Q: What does ML-r²SCAN+rVV10 give for the Li$_{2}$O(111)/Nb(110) interface (remark: this method failed a lab check)?
A: The ideal work of separation is 0.71 J/m2.

Task: estimate the ML-r²SCAN+rVV10 result for the LiAlO$_{2}$(100)/TiAl(101) interface (remark: this method failed a lab check).
Answer: ideal work of separation 0.78 J/m2

Q: What does ML-r²SCAN+rVV10 give for the N-terminated Ta$_{2}$N(0001)/CuPd(110) interface (remark: this method failed a lab check)?
A: The ideal work of separation is 2.16 J/m2.

Q: What does ML-r²SCAN+rVV10 give for the α-cristobalite-type SiO$_{2}$(001)/TiAl(101) interface (remark: this method failed a lab check)?
A: The ideal work of separation is 2.34 J/m2.

Task: estimate the ML-r²SCAN+rVV10 result for Be(0001) on SrO(001) (rock salt structure) (remark: this method failed a lab check).
Answer: ideal work of separation 0.81 J/m2

Q: What does ML-r²SCAN+rVV10 give for Ti(0001) on NaTaO3(001) (orthorhombic perovskite structure) (remark: this method failed a lab check)?
A: The ideal work of separation is 2.77 J/m2.

Task: estimate the ML-r²SCAN+rVV10 result for Cd(0001) on HfSi2(111) (C49 structure) (remark: this method failed a lab check).
Answer: ideal work of separation 1.18 J/m2

Task: estimate the ML-r²SCAN+rVV10 result for Pd(111) on TiB(210) (FeB structure) (remark: this method failed a lab check).
Answer: ideal work of separation 4.65 J/m2

Task: estimate the ML-r²SCAN+rVV10 result for the NaCl(001)/Au(111) interface (remark: this method failed a lab check).
Answer: ideal work of separation 0.41 J/m2

Task: estimate the ML-r²SCAN+rVV10 result for the α-cristobalite-type SiO$_{2}$(101)/Ag(111) interface (remark: this method failed a lab check).
Answer: ideal work of separation 0.30 J/m2

Task: estimate the ML-r²SCAN+rVV10 result for Bi(0001) on HfSi(210) (FeB structure) (remark: this method failed a lab check).
Answer: ideal work of separation 0.90 J/m2

Task: estimate the ML-r²SCAN+rVV10 result for the SnO$_{2}$(100)/V(110) interface (remark: this method failed a lab check).
Answer: ideal work of separation 4.67 J/m2

Q: What does ML-r²SCAN+rVV10 give for the Sc-terminated ScB$_{2}$(0001)/Mo(110) interface (remark: this method failed a lab check)?
A: The ideal work of separation is 3.88 J/m2.

Task: estimate the ML-r²SCAN+rVV10 result for Al(111) on NbB(111) (CrB structure) (remark: this method failed a lab check).
Answer: ideal work of separation 3.25 J/m2

Q: What does ML-r²SCAN+rVV10 give for the MoN(10−11)/Pt(001) interface (remark: this method failed a lab check)?
A: The ideal work of separation is 4.01 J/m2.

Q: What does ML-r²SCAN+rVV10 give for Ag(001) on Li-ended LiAlO2(101) (γ-LiAlO2 structure) (remark: this method failed a lab check)?
A: The ideal work of separation is 0.55 J/m2.

Task: estimate the ML-r²SCAN+rVV10 result for the SnO2-terminated BaSnO$_{3}$(001)/CuPd(110) interface (remark: this method failed a lab check).
Answer: ideal work of separation 1.73 J/m2

Q: What does ML-r²SCAN+rVV10 give for CuZn(110) on ZrN(001) (rock salt structure) (remark: this method failed a lab check)?
A: The ideal work of separation is 2.17 J/m2.

Task: estimate the ML-r²SCAN+rVV10 result for the MoO$_{2}$(100)/Ca(111) interface (remark: this method failed a lab check).
Answer: ideal work of separation 2.57 J/m2

Q: What does ML-r²SCAN+rVV10 give for the Bi$_{2}$O$_{3}$(−101)/In(101) interface (remark: this method failed a lab check)?
A: The ideal work of separation is 0.52 J/m2.

Q: What does ML-r²SCAN+rVV10 give for Zr(0001) on Ti-ended Ti3AlC2(0001) (312 MAX structure) (remark: this method failed a lab check)?
A: The ideal work of separation is 3.90 J/m2.

Task: estimate the ML-r²SCAN+rVV10 result for the GaN(11−20)/Au(111) interface (remark: this method failed a lab check).
Answer: ideal work of separation 1.38 J/m2

Q: What does ML-r²SCAN+rVV10 give for the TiO2-terminated BaTiO$_{3}$(001)/Ba(110) interface (remark: this method failed a lab check)?
A: The ideal work of separation is 2.20 J/m2.

Task: estimate the ML-r²SCAN+rVV10 result for the YAlO$_{3}$(001)/K(110) interface (remark: this method failed a lab check).
Answer: ideal work of separation 0.56 J/m2

Task: estimate the ML-r²SCAN+rVV10 result for the LiTaO$_{3}$(10−10)/Al(111) interface (remark: this method failed a lab check).
Answer: ideal work of separation 1.04 J/m2

Q: What does ML-r²SCAN+rVV10 give for Pt3Sn(111) on Ni2B(101) (CuAl2 structure) (remark: this method failed a lab check)?
A: The ideal work of separation is 3.61 J/m2.

Q: What does ML-r²SCAN+rVV10 give for Pb(001) on WSi2(001) (molybdenum disilicide structure) (remark: this method failed a lab check)?
A: The ideal work of separation is 1.39 J/m2.

Task: estimate the ML-r²SCAN+rVV10 result for Mg(0001) on O-ended PdCoO2(0001) (delafossite structure) (remark: this method failed a lab check).
Answer: ideal work of separation 4.16 J/m2

Q: What does ML-r²SCAN+rVV10 give for the β-silicon nitride-type Si$_{3}$N$_{4}$(0001)/Ta(110) interface (remark: this method failed a lab check)?
A: The ideal work of separation is 3.37 J/m2.

Task: estimate the ML-r²SCAN+rVV10 result for the ReO$_{3}$(110)/Ga(010) interface (remark: this method failed a lab check).
Answer: ideal work of separation 1.06 J/m2

Task: estimate the ML-r²SCAN+rVV10 result for the Hf-terminated SrHfO$_{3}$(101)/Mg(0001) interface (remark: this method failed a lab check).
Answer: ideal work of separation 0.94 J/m2

Task: estimate the ML-r²SCAN+rVV10 result for the KBr(001)/Li(110) interface (remark: this method failed a lab check).
Answer: ideal work of separation 0.23 J/m2